Surrogate-model predictions

PtGe2(010)/BaSrTi2O6(110) [perovskite (100)] by ML-predicted r²SCAN+rVV10 (remark: this method failed a lab check: work of separation) => work per unit area to separate the interface into two free surfaces 1.1 J/m²